Estimated by a model fitted to DFT

surrogate r2SCAN+rVV10 run on InF3(0001) on a RhF3(0001) substrate finished: W_sep = 2.36 J/m^2
surrogate r2SCAN+rVV10 run on Co2B(211) on a HfSi2(010) substrate finished: W_sep = 4.58 J/m^2
surrogate r2SCAN+rVV10 run on Fm-3m Al(100) on P21/m Ir4Si5(001) finished: W_sep = 2.86 J/m^2
surrogate r2SCAN+rVV10 run on Pnma PtSi(100) on Pmn21 WTe2(001) finished: W_sep = 0.75 J/m^2
surrogate r2SCAN+rVV10 run on Hf5Te4(110) on a Si(100) substrate (remark: this method failed a lab check: work of separation) finished: W_sep = 1.48 J/m^2
surrogate r2SCAN+rVV10 run on P63/mmc Hf(10-10) on P-6m2 WC(10-11) finished: W_sep = 4.59 J/m^2
surrogate r2SCAN+rVV10 run on P-6m2 MoP(10-11) on P63/mmc Cr2AlC(0001) finished: W_sep = 4.83 J/m^2
surrogate r2SCAN+rVV10 run on CuAu3(111) on an YB2(10-11) substrate finished: W_sep = 2.49 J/m^2
surrogate r2SCAN+rVV10 run on N-terminated Ta2N(−12−11) with an Al(111) overlayer (remark: this method has passed no lab check, and failed one on pairs that react) finished: W_sep = 2.61 J/m^2
surrogate r2SCAN+rVV10 run on ThN(100) on a Ga4GeO8(20-1) substrate (remark: this method failed a lab check: work of separation) finished: W_sep = 1.58 J/m^2
surrogate r2SCAN+rVV10 run on Cr(100) on a NdTe(100) substrate finished: W_sep = 1.5 J/m^2
surrogate r2SCAN+rVV10 run on Si2N2O(010) with an Y(0001) overlayer (remark: this method failed its lab check) finished: W_sep = 2.87 J/m^2